Estimates from a network trained on simulations for real and hypothetical materials (not calculations).

compound & symmetry & method & result \\
\hline
LaCoPaO5 & C2/c & ML-r2SCAN+U & valence-band hole effective mass 5.5 m0 \\
Na2BaZrF8 & I-4 & ML-r2SCAN & valence-band hole effective mass 14.1 m0 \\
Cl17 Li2 Pu1 Sr1 Ti3 & P-1 & ML-r2SCAN+rVV10 & valence-band hole effective mass 27.2 m0 \\
Ce2Mg(SO3)2·2H2O & P-1 & ML-r2SCAN+rVV10 & valence-band hole effective mass 36 m0 \\
BiCl3 & P212121 & ML-r2SCAN+U+rVV10 & valence-band hole effective mass 4.0 m0 \\
O2 Ra5 Sb2 & P-1 & ML-r2SCAN, averaged at 300 K, over all directions & average hole effective mass 1.38 m0 \\
Na1 O6 Sb1 U1 & P-1 & ML-r2SCAN & valence-band hole effective mass 4.8 m0 \\
Al38 N39 V1 & Cm & ML-r2SCAN & valence-band hole effective mass 16.8 m0 \\
Ca8Cd7As6Se6 & Pm & ML-r2SCAN+rVV10 & valence-band hole effective mass 0.40 m0 \\
F4 Mg3 O2 & P21 & ML-r2SCAN+U & valence-band hole effective mass 11.1 m0 \\
CdZn2BeTe4 & Pmc21 & ML-r2SCAN & valence-band hole effective mass 0.54 m0 \\
Ca1 F8 Y2 & P4/mmm & ML-r2SCAN & valence-band hole effective mass 3.5 m0 \\
Bi3 Ir1 Se6 & P21/m & ML-r2SCAN+rVV10 & valence-band hole effective mass 0.96 m0 \\
ZnMgTe2 & Pmn21 & ML-r2SCAN+rVV10 & valence-band hole effective mass 0.69 m0 \\
Br1 Cs4 O12 & Im-3 & ML-r2SCAN & valence-band hole effective mass 3.5 m0 \\
ordered BaAg2SnTe2.5Se4.5 & P-1 & ML-r2SCAN+rVV10 & valence-band hole effective mass 0.81 m0 \\
Na4 O5 Se1 & C2/c & ML-r2SCAN & valence-band hole effective mass 14.1 m0 \\
As4 Cr3 O14 & P63/mmc & ML-r2SCAN+U & valence-band hole effective mass 11.2 m0 \\
Rb2LiZnPS5 & P21/m & ML-r2SCAN & valence-band hole effective mass 2.28 m0 \\
Cl18 In2 Nb6 V1 & R-3 & ML-r2SCAN+U+rVV10 & valence-band hole effective mass 3.8 m0 \\
ordered Cd0.75Zn0.25Se & Cmcm & ML-r2SCAN+rVV10 & valence-band hole effective mass 0.74 m0 \\
F2 O4 S1 Ti1 & P21/c & ML-r2SCAN+rVV10, averaged at 300 K & average hole effective mass 7.1 m0 \\
C15H13NO & Cmmm & ML-r2SCAN+rVV10 & valence-band hole effective mass 5.9 m0 \\
Cu3 Ge4 Mg2 S24 Sc9 & C2 & ML-r2SCAN & valence-band hole effective mass 3.14 m0 \\
SrCu2GeS4 & P21 & ML-r2SCAN+rVV10 & valence-band hole effective mass 1.07 m0 \\
CrFeNiBiF10 & C2/c & ML-r2SCAN+U & valence-band hole effective mass 20.0 m0 \\
olivine-type NaSmGeO4 & - & ML-r2SCAN & valence-band hole effective mass 3.8 m0 \\
C4H12Br3N4O2Rh & P-1 & ML-r2SCAN+rVV10 & valence-band hole effective mass 7.7 m0 \\
Sr5Mg5Sc9Al5Ga6O40 & Amm2 & ML-r2SCAN & valence-band hole effective mass 3.6 m0 \\
Hf1 Hg4 O4 & I-42m & ML-r2SCAN & valence-band hole effective mass 1.06 m0 \\
Al3 Cs2 F12 Li1 & R-3m & ML-r2SCAN & valence-band hole effective mass 14.6 m0 \\
Ga4 Pb3 Rb3 S24 Ta3 Ti3 & P212121 & ML-r2SCAN & valence-band hole effective mass 5.0 m0 \\